Crystal & Space group & System & Method & Remark & Result \\
\hline
NaTaO3/PbSn0.25Ti0.75O3 on AgTa0.75Nb0.25O3(001) & - & - & an ML model of a dielectric-dependent hybrid with spin–orbit coupling & this method failed a lab check & band offset CBM(PbSn0.25Ti0.75O3) − CBM(NaTaO3) -0.5 eV \\
GaMgPt & No. 189 & (11-21) facet & ML-RPBE & - & RPBE-calculated adsorption energy E_ads for CH3 0.8 eV \\